Neural-network predictions for materials that may not exist.

crystal & symmetry & theory & elastic stiffness constant C66 [GPa] \\
\hline
orthorhombic InZn₅Pt₆ & Immm & ML-DFT-r2SCAN & 93.0 \\
tetragonal AgNi₂Rh₉ & P4/mmm & ML-DFT-r2SCAN & 143.0 \\
tetragonal Ru₈Co₄Nb₃Hf₃ & I-4m2 & ML-DFT-r2SCAN & 101.0 \\
tetragonal Ga₃Rh₂Ni & P4/mmm & ML-DFT-r2SCAN & 81.7 \\
Rh2In2Zn & Immm & ML-DFT-r2SCAN & 61.7 \\
orthorhombic TiCr₂BiO₈ & Cmmm & ML-r2SCAN+U & 39.1 \\
triclinic C₃₀H₂₄MnN₄O₈ & P-1 & ML-r2SCAN+rVV10 & 9.4 \\
tetragonal B₂Sc₂Ge₂O & I4/mmm & ML-DFT-r2SCAN & 119.2 \\
ScAgAl5 & P4/mmm & ML-DFT-r2SCAN & 39.7 \\
orthorhombic Ta₂GaMgSr & Imm2 & ML-DFT-r2SCAN & 44.0 \\
tetragonal NiCu₅ & P4/mmm & ML-DFT-r2SCAN & 68.0 \\
monoclinic Ga₂₃Al₉Nb₄Ti₆ & Cm & ML-DFT-r2SCAN & 84.8 \\
triclinic C₇H₇N₂O₈Pr & P-1 & ML-r2SCAN+rVV10 & 15.8 \\
orthorhombic SnZr₂ & Pnma & ML-DFT-r2SCAN & 73.2 \\
orthorhombic copper titanate & Imm2 & ML-r2SCAN+U & 52.2 \\
LaSnBi2 & P4/nmm & ML-r2SCAN+rVV10 & 41.4 \\
W4N5Al & P4/mmm & ML-DFT-r2SCAN & 212.8 \\
monoclinic LiInC₂O₄ & C2 & ML-DFT-r2SCAN & 14.7 \\
CrCu8 & I4/mmm & ML-DFT-r2SCAN & 23.7 \\
monoclinic La₆CS₅ & C2/m & ML-DFT-r2SCAN & 47.3 \\
orthorhombic Al₃MgIr₂Zr₂Hf & Amm2 & ML-DFT-r2SCAN & 102.7 \\
Ca2RbF8 & Amm2 & ML-r2SCAN+U & 22.9 \\
monoclinic FeVLu₂AsNO₉ & Pc & ML-r2SCAN+U & 70.6 \\
tetragonal Ir₂Zr₃ & P4/mmm & ML-DFT-r2SCAN & 56.9 \\
SrPd2In5 & Immm & ML-DFT-r2SCAN & 35.0 \\
monoclinic Ag₁₀Ga₅Sc₃Ac₂Se₂₀ & Pm & ML-r2SCAN+rVV10 & 19.4 \\
monoclinic Mn₄Hg₃Se₈ & C2/m & ML-DFT-r2SCAN & 17.4 \\
tetragonal NbPtNiO₆ & P4₂nm & ML-r2SCAN+U & 174.2 \\
TiTaRh2 & P4/mmm & ML-DFT-r2SCAN & 61.1 \\
BiInSe3 & P21/m & ML-r2SCAN+rVV10 & 18.3 \\
Fe2Ru3Pt3 & Pmmm & ML-DFT-r2SCAN & 179.1 \\
Ca2Zn2SiSn & P4/mmm & ML-DFT-r2SCAN & 38.2 \\